| Compound | Functional | Remark | DC dielectric constant |
|---|---|---|---|
| amorphous Au72Si16Zr12 oxide | ML-DFT-r2SCAN | a learned potential made the glass | 13.4 |
| a-MgO-WO3 (36 mol% WO3, balance MgO) | ML-DFT-r2SCAN | a learned potential made the glass | 11.0 |
| a-Al2O3-B2O3-CaO (24.6 mol% CaO and 16.7 mol% B2O3, balance Al2O3) | ML-DFT-r2SCAN | a learned potential made the glass | 8.0 |
| a-Zr0.79Hf0.13Al0.08O1.96 | ML-DFT-r2SCAN | a learned potential made the glass | 22.4 |
| a-Y2O3-ZrO2 (36.1 mol% Y2O3, balance ZrO2) | ML-DFT-r2SCAN | a learned potential made the glass | 21.1 |
| a-Si0.55Zr0.45OxNy (N/(N+O) = 0.39) | ML-DFT-r2SCAN | a learned potential made the glass | 14.0 |
| amorphous Mo88Hf12 oxynitride with 15% N | ML-DFT-r2SCAN | a learned potential made the glass | 16.1 |
| amorphous Hf55Ni26Ta13Pb6 oxide | ML-DFT-r2SCAN | a learned potential made the glass | 18.7 |
| a-Sn0.68Si0.32O2 | ML-DFT-r2SCAN | a learned potential made the glass | 10.6 |
| a-Y2O3-Sc2O3-La2O3-ZrO2 (26.1 mol% ZrO2, 15.7 mol% Sc2O3 and 14.8 mol% La2O3, balance Y2O3) | ML-DFT-r2SCAN | a learned potential made the glass | 21.0 |
| amorphous Ga2O3/Nb2O5-doped ZrO2 (11.8 mol% Ga2O3 and 5.9 mol% Nb2O5) | ML-DFT-r2SCAN | a learned potential made the glass | 21.5 |
| a-Ge28Se68Te4 | ML-DFT-r2SCAN | a learned potential made the glass | 8.2 |
| a-Si0.53Ge0.25Te0.22O2 | ML-DFT-r2SCAN | a learned potential made the glass | 6.42 |
| a-As5Ge32La20S43 | ML-DFT-r2SCAN | a learned potential made the glass | 22.4 |
| amorphous Ta48Ba26La15Ge11 oxide | ML-DFT-r2SCAN | a learned potential made the glass | 15.7 |
| a-Ge27Sb4Se52Te17 | ML-DFT-r2SCAN | a learned potential made the glass | 11.9 |
| amorphous In56La22Hf22 oxide | ML-DFT-r2SCAN | a learned potential made the glass | 19.1 |
| a-ZnO-HfO2-GeO2-La2O3 (38.8 mol% HfO2, 20.4 mol% GeO2 and 2 mol% La2O3, balance ZnO) | ML-DFT-r2SCAN | a learned potential made the glass | 15.2 |
| amorphous Zn85Zr15 oxide | ML-DFT-r2SCAN | a learned potential made the glass | 14.8 |
| a-Si0.71P0.29OxNy (N/(N+O) = 0.5) | ML-DFT-r2SCAN | a learned potential made the glass | 6.20 |
| a-Ge0.59Sc0.22Y0.19OxNy (N/(N+O) = 0.5) | ML-DFT-r2SCAN | a learned potential made the glass | 15.4 |
| amorphous Ge9Si25Te66 | ML-DFT-r2SCAN | a learned potential made the glass | 13.0 |
| a-Hf11Sb45Se7Te37 | ML-DFT-r2SCAN | a learned potential made the glass | 37.1 |
| a-Ta2O5-Nb2O5-Bi2O3 (33 mol% Nb2O5 and 17 mol% Bi2O3, balance Ta2O5) | ML-DFT-r2SCAN | a learned potential made the glass | 22.1 |